# Properties predicted by machine learning (not calculations)

Calculations on Sr3SnSeS3 in R3m with ML-r²SCAN yield a formation energy of -1.94 eV/atom.

Calculations on tetragonal Zn3B4Te9 in P-4 with ML-r²SCAN+rVV10 yield a formation energy of -0.07 eV/atom.

Calculations on tetragonal Hf5Sc2Al4Ge3Au4 in P4mm with ML-r²SCAN yield a formation energy of -0.65 eV/atom.

With ML-r²SCAN, we obtain for monoclinic GaSi3N5 in Cc a formation energy of -1.05 eV/atom.